Estimates, from a fitted model

For each compound: ML-estimated bulk modulus [GPa]; ML-estimated highest phonon frequency [wavenumbers]
Hf2Se (dihafnium selenide) (#12) is 120, 212
Ca2O6ReSb is 100, 779
CCa4N6Sm2 is 90, 1545
Cu4NaO4 is 80, 635
Er2SrAl2O7 is 180, 758
C2O2Zn is 61, 1935
C11Ga3Nb4Ti6W6 is 240, 690
Ca2NiO2S2Sr2 is 66, 522
AsSZr is 110, 328
GdTe4V is 36, 259
CaFe4Pt12 is 220, 237
B3RhTm (#107) is 200, 888
Ca3Ga2N4 is 120, 687
CrGeCl3 is 19, 406
As10Ca2Ni12Y3 is 120, 289
Ce0.2La0.8C0.94 is 72, 841